Rough figures, taken from calculations and perturbed at random

approximate HSE06 predicts that Al on Ga's site next to As on N's site in wurtzite GaN [P63mc] has a complex binding energy for E_F at the CBM (positive = bound) of 0.08 eV.